Machine-learning estimates, not calculations

According to ML-estimated r²SCAN+rVV10, Cr3Si(110) on HfB2(10-11) has a work of separation (WoS) of 4.98 J/m^2.

According to ML-estimated r²SCAN+rVV10, Sb2Te3(0001) on MgB4(100) has a work of separation (WoS) of 0.47 J/m^2.

According to ML-estimated r²SCAN+rVV10, Cd(10-11) on HfRu(111) has a work of separation (WoS) of 3.17 J/m^2.

According to ML-estimated r²SCAN+rVV10, I41/amd YSi2(103) on R-3m CaGa2As2(10-14) (remark: this method failed a lab check: work of separation) has a work of separation (WoS) of 0.97 J/m^2.

According to ML-estimated r²SCAN+rVV10, MoSi2(110) on rhombohedral InSe(0001) (remark: this method failed a lab check: work of separation) has a work of separation (WoS) of 0.63 J/m^2.

According to ML-estimated r²SCAN+rVV10, SrHg(100) on ZrMo2(111) has a work of separation (WoS) of 2.71 J/m^2.

According to ML-estimated r²SCAN+rVV10, DyCl3(010) on K2Te(110) has a work of separation (WoS) of 0.32 J/m^2.

At the ML-estimated r²SCAN+rVV10 level, SrTiN2(001) on Na2S(111) shows a work of separation (WoS) of 0.7 J/m^2.

At the ML-estimated r²SCAN+rVV10 level, Rh(111)/Ti-terminated Ti2SC(0001) (remark: this method has passed no lab check, and failed one on pairs that react) shows an interfacial cleavage energy of 5.84 J/m^2.

At the ML-estimated r²SCAN+rVV10 level, P63/mmc Tm(10-10) on Pm-3m HoHg(110) shows a work of separation (WoS) of 2.28 J/m^2.

At the ML-estimated r²SCAN+rVV10 level, P6/mmm MgB2(10-11) on F-43m GaSb(111)A (remark: this method failed a lab check: work of separation) shows a work of separation (WoS) of 1.3 J/m^2.

At the ML-estimated r²SCAN+rVV10 level, Fm-3m Cs2PbCl6(110) on Fm-3m SrF2(110) shows a work of separation (WoS) of 0.18 J/m^2.

According to ML-estimated r²SCAN+rVV10, NiAl(110) on Pr2O2S(01-11) (remark: this method failed a lab check: work of separation) has a work of separation (WoS) of 0.99 J/m^2.

At the ML-estimated r²SCAN+rVV10 level, I4/mmm MoSi2(110) on Pnma HfSi(001) shows a work of separation (WoS) of 3 J/m^2.

According to ML-estimated r²SCAN+rVV10, R-3m RbLuS2(0001) on F-43m BeS(111)B has a work of separation (WoS) of 0.28 J/m^2.

At the ML-estimated r²SCAN+rVV10 level, MnO2(100) on ZnCl2(010) shows a work of separation (WoS) of 0.69 J/m^2.

At the ML-estimated r²SCAN+rVV10 level, Im-3m Mo(100) on P63/mmc Sr(10-10) shows a work of separation (WoS) of 1.81 J/m^2.

According to ML-estimated r²SCAN+rVV10, hexagonal La(0001) on ErMg(110) has a work of separation (WoS) of 1.86 J/m^2.

According to ML-estimated r²SCAN+rVV10, ThTe(110) on Ag2GeS3(100) (remark: this method failed a lab check: work of separation) has a work of separation (WoS) of 1.33 J/m^2.

At the ML-estimated r²SCAN+rVV10 level, Pt(111)/ScPO4(100) (remark: this method failed a lab check: a work of adhesion's change between two substrates) shows an interfacial cleavage energy of 0.71 J/m^2.

At the ML-estimated r²SCAN+rVV10 level, ZrSi(010) on GeAsSe(001) (remark: this method failed a lab check: work of separation) shows a work of separation (WoS) of 0.77 J/m^2.

At the ML-estimated r²SCAN+rVV10 level, R32 Ni3S2(10-11) on Fd-3m ZrW2(111) shows a work of separation (WoS) of 3.78 J/m^2.

According to ML-estimated r²SCAN+rVV10, Fe3O4(100) on YPd3(110) has a work of separation (WoS) of 2.34 J/m^2.

According to ML-estimated r²SCAN+rVV10, NiS(02-21) on Co2MnSi(110) has a work of separation (WoS) of 2.51 J/m^2.